Rough figures, taken from calculations and perturbed at random

| compound | symmetry | case | theory | remark | result |
|---|---|---|---|---|---|
| diamond (carbon) | - | Ge_{C}-C_{i} complex | approximate HSE06 hybrid DFT | Ge_C–C_i(-2) may not be converged | (-/2-) double acceptor level above the valence band 5.44 eV |
| HfO2 | Pca21 | Al on Hf's site next to Zr on Hf's site | approximate HSE06 hybrid DFT | the host may rearrange around Al_Hf–Zr_Hf(+2) | (2+/+) double donor level above the valence band 0.38 eV |
| zinc-blende GaAs | F-43m | Mg on Ga's site next to O on As's site | approximate HSE06 hybrid DFT | - | pairing energy (Mg_{Ga}[-] + O_{As}[0] → (Mg_{Ga}-O_{As})[-], positive if bound) 1.25 eV |
| cubic yttrium aluminium garnet | No. 230 | zirconium interstitial migration, garnet, charge state +2 | approximate r2SCAN meta-GGA | At the highest saddle the closed shell isn't the lowest electronic state; If the spin changes on the way, to 2 unpaired electrons, the barrier in r2SCAN could be as low as 1.94 eV; If the spin changes on the way, to 2 unpaired electrons, the barrier in HSE06 could be as low as 2.12 eV | 3D migration barrier 2.49 eV |
| α-quartz SiO2 | P3221 | C on O's site next to interstitial H | approximate HSE06 hybrid DFT | - | (0/-) acceptor level above the valence band 5.54 eV |
| h-boron nitride | No. 194 | B_{N}-C_{N} complex | approximate HSE06 hybrid DFT | - | (-/2-) double acceptor level above the valence band 4.29 eV |
| β-gallium sesquioxide | No. 12 | Al_{Ga}-V_{Ga} complex | approximate HSE06 hybrid DFT | the host may rearrange around Al_Ga–v_Ga(-2); Al_Ga–v_Ga can rearrange into a lower defect; the host may rearrange around v_Ga(-2); v_Ga can rearrange into a lower defect | pairing energy (Al_{Ga}[0] + V_{Ga}[2-] → (Al_{Ga}-V_{Ga})[2-], positive if bound) -0.05 eV |
| tungstenite (tungsten(IV) sulfide) | No. 194 | Ti_{W} | approximate HSE06 hybrid DFT | - | (-/2-) double acceptor level above the valence band 0.72 eV |
| 4H-carborundum | - | B_{C}-Si_{C} complex | approximate HSE06 hybrid DFT | - | (0/-) acceptor level above the valence band 1.42 eV |
| corundum (aluminum(III) oxide) | - | Hf_{Al}-La_{Al} complex | approximate HSE06 hybrid DFT | - | pairing energy (Hf_{Al}[+] + La_{Al}[0] → (Hf_{Al}-La_{Al})[+], positive if bound) 0.51 eV |
| cubic scandium sesquioxide | - | Al_{Sc}-Al_{Sc} complex | approximate HSE06 hybrid DFT | - | (0/-) acceptor level above the valence band 5.91 eV |
| tetragonal hafnium(IV) silicate | No. 141 | F_{O}-F_{O} complex | approximate HSE06 hybrid DFT | F_O–F_O(0) has rearranged away from the named sites; the host may rearrange around F_O–F_O(0) | pairing energy (neutral defects, positive if bound) 2.5 eV |
| bixbyite diindium trioxide | - | F_{O}-V_{O} complex | approximate HSE06 hybrid DFT | - | pairing energy (F_{O}[+] + V_{O}[2+] → (F_{O}-V_{O})[3+], positive if bound) -0.81 eV |
| zinc-blende SiGe | F-43m | Sn on Ge's site next to interstitial F, an ordered alloy | approximate HSE06 hybrid DFT | Sn_Ge(0) can rearrange into a lower defect; F_i can rearrange into a lower defect | pairing energy (Sn_{Ge}[0] + F_{i}[-] → (Sn_{Ge}-F_{i})[-], positive if bound) 0.44 eV |
| wurtzite aluminium nitride | No. 186 | Hf_{Al}-N_{i} complex | approximate HSE06 hybrid DFT | - | (+/0) donor level below the conduction band 3.81 eV |
| monoclinic ordered Hf0.5Zr0.5O2 | No. 7 | Ta_{Hf}-V_{Zr} complex, an ordered alloy | approximate HSE06 hybrid DFT | the host may rearrange around Ta_Hf–v_Zr(0); Ta_Hf–v_Zr can rearrange into a lower defect | (0/-) acceptor level above the valence band 1.51 eV |
| Ni | Fm-3m | Ru migration by the vacancy mechanism, fcc, on Ni's site, paired with a vacancy of Ni | approximate r2SCAN meta-GGA | - | 3D migration barrier 1.4 eV |
| rhombohedral lanthanum aluminium oxide | - | Mg_{Al}-Sr_{La} complex | approximate HSE06 hybrid DFT | the host may rearrange around Mg_Al–Sr_La(+1) | pairing energy (Mg_{Al}[+] + Sr_{La}[0] → (Mg_{Al}-Sr_{La})[+], positive if bound) 0.87 eV |
| diamond cubic Si | Fd-3m | C on Si's site next to interstitial Cr | approximate HSE06 hybrid DFT | - | (+/0) donor level above the valence band 0.71 eV |
| cubic gallium(III) antimonide | No. 216 | tungsten interstitial migration, zinc-blende, charge state 0 | approximate r2SCAN meta-GGA | At the highest saddle the closed shell isn't the lowest electronic state; If the spin changes on the way, to 2 unpaired electrons, the barrier in r2SCAN in the smaller cell could be as low as 1.24 eV; In r2SCAN, in the smaller cell, this record's own spin lies at only 1.50 eV at the highest saddle of the path with 2 unpaired electrons; If the spin changes on the way, to 4 unpaired electrons, the barrier in HSE06 could be as low as 1.10 eV | 3D migration barrier 1.65 eV |
| BeO | P63mc | Ga migration by the interstitial mechanism, wurtzite, charge +1 | approximate r2SCAN meta-GGA | - | (0 0 1) in-plane migration barrier 1.11 eV |
| tetragonal strontium titanium trioxide | - | Al_{Ti}-Mg_{Ti} complex | approximate HSE06 hybrid DFT | sensitive to the host's soft mode; the perfect host can distort, which the reference lacks | pairing energy (n-type limit, EF = Ec, positive if bound) -0.36 eV |
| anatase titanium(IV) oxide | No. 141 | V_{O}-V_{O} complex | approximate HSE06 hybrid DFT | - | pairing energy (V_{O}[2+] + V_{O}[2+] → (V_{O}-V_{O})[4+], positive if bound) -0.03 eV |
| monoclinic zirconium(IV) oxide | - | Mg_{Zr}-Nb_{Zr} complex | approximate HSE06 hybrid DFT | - | (-/2-) double acceptor level above the valence band 4.32 eV |